Output of a DFT surrogate for real and hypothetical materials (not first-principles results)

ML-r²SCAN run on Ba3CaSiGe3O12 (space group C2/c) finished: mean electron effective mass = 0.5 electron masses
ML-r2SCAN+rVV10 run on Rb5CuI4 (space group I4/mmm) finished: mean electron effective mass = 0.5 electron masses
ML-r2SCAN+U run on C11H13N3O8 (space group P-1) finished: mean electron effective mass = 9 electron masses
ML-r2SCAN+rVV10 run on MgCoS2 (space group Pmn2_1) finished: mean electron effective mass = 4 electron masses
ML-r²SCAN run on BeSnSb2 (space group I-42d) finished: mean electron effective mass = 0.3 electron masses
ML-r2SCAN+rVV10 run on TiS2I2 (space group C2/m) finished: mean electron effective mass = 4 electron masses
ML-r²SCAN run on yttrium orthoborate (YBO3) (space group Cmcm) finished: mean electron effective mass = 1.7 electron masses
ML-r2SCAN+rVV10, without spin-orbit coupling, over all directions run on InAsTe3 (space group P-31m) finished: mean electron effective mass = 0.19 electron masses
ML-r2SCAN+rVV10 run on LiUAgI3Br3 (space group P-31c) finished: mean electron effective mass = 16 electron masses
ML-r2SCAN+rVV10 run on K4BeSb2 (space group R-3m) finished: mean electron effective mass = 0.27 electron masses
ML-r2SCAN+rVV10 run on FrMnSb (space group P4/nmm) finished: mean electron effective mass = 0.5 electron masses
ML-r2SCAN+rVV10, without spin-orbit coupling, over all directions run on KCaSiO3(OH) (space group Cmce) finished: mean electron effective mass = 0.5 electron masses
ML-r²SCAN run on Ag4BrF3 (space group Pmmn) finished: mean electron effective mass = 0.4 electron masses
ML-r²SCAN run on Cs2TiSnW2O8(AsO4)2 (space group Pm) finished: mean electron effective mass = 3 electron masses
ML-r2SCAN+rVV10 run on Li3HgRh3I11Cl (space group P-1) finished: mean electron effective mass = 1.2 electron masses
ML-r2SCAN+rVV10 run on InICl4 (space group I4/mcm) finished: mean electron effective mass = 1.0 electron masses
ML-r2SCAN+rVV10 run on AgCuGaBS4 (space group P2221) finished: mean electron effective mass = 0.27 electron masses
ML-r2SCAN+U run on ZnCoO3 (space group Pnma) finished: mean electron effective mass = 2.1 electron masses
ML-r2SCAN+rVV10 run on In4GeTe8 (space group R3m) finished: mean electron effective mass = 0.27 electron masses
ML-r2SCAN+rVV10 run on Rb3Be3Cu3As2Se9 (space group P-42m) finished: mean electron effective mass = 0.6 electron masses
ML-r2SCAN+rVV10 run on Na2SrThSe4 (space group P2/m) finished: mean electron effective mass = 0.7 electron masses
ML-r²SCAN run on (NO)(SO3F) (space group P1) finished: mean electron effective mass = 12 electron masses
ML-r2SCAN+U run on Li3Ga2TiS6 (space group P1) finished: mean electron effective mass = 5 electron masses
ML-r2SCAN+rVV10 run on Na2C6H4O8S2·2H2O (space group P-1) finished: mean electron effective mass = 5 electron masses